Surrogate-model predictions

crystal; space group; case; theory; remark; result
hexagonal GaN; -; As on N's site next to interstitial F; estimated HSE06; shallow levels aren't counted; transition level above valence band (+1/-1) 1.25 eV
bixbyite In2O3; -; P in place of one In atom paired with Si at an In site; ML-predicted HSE06; shallow levels aren't counted; thermodynamic charge transition level (+3/+1) from the valence band 2.37 eV
monoclinic ZrO2; -; complex of Te substituting for O and interstitial Cl; ML-HSE06; shallow levels aren't counted; energy of the +7/+5 transition above the valence band top 0.46 eV
wurtzite BeO; -; single K atom replacing Be adjacent to C occupying one O site; ML-estimated HSE06; shallow levels aren't counted; transition level above valence band (+2/+1) 2.11 eV
hexagonal La2O3; P-3m1; complex of Li on the La sublattice and Sr occupying one La site at nearest-neighbour separation; surrogate HSE06; shallow levels aren't counted; energy of the 0/-1 transition above the valence band top 0.86 eV
Hf0.5Zr0.5O2 in hafnia's polar orthorhombic form, with Hf and Zr in alternate (001) planes; -; N at a site normally held by O directly beside one F atom in an interstitial position; ML-estimated HSE06; shallow levels aren't counted; ε(+5/+4) − E_V 0.59 eV
β-Ga2O3; -; interstitial Be next to interstitial Cl; estimated HSE06; shallow levels aren't counted; +3/+2 level relative to the VBM 2.08 eV
silicon; -; 1NN complex of an extra Cu atom between lattice sites with Se occupying one Si site; ML-estimated HSE06; shallow levels aren't counted; thermodynamic +1/0 level above the valence band 0.89 eV
3C-SiC; -; 1NN complex of a vacancy on the C sublattice with K at an interstitial site; ML-HSE06; shallow levels aren't counted; ε(+3/+2) referenced to the valence band edge 0.92 eV
monoclinic HfO2; P21/c; Nb on Hf's site next to interstitial vanadium (V, which isn't a vacancy); surrogate HSE06 hybrid DFT; shallow levels aren't counted; transition level above valence band (+4/+3) 2.31 eV
rhombohedral LaAlO3; -; Ca replacing a La atom paired with Ge replacing an Al atom; ML-HSE06; shallow levels aren't counted; +1/0 thermodynamic level (from VBM) 0.11 eV
h-BN; P63/mmc; Ti on B's site next to a vacancy of B; ML-predicted HSE06; shallow levels aren't counted; transition level above valence band (+1/0) 0.95 eV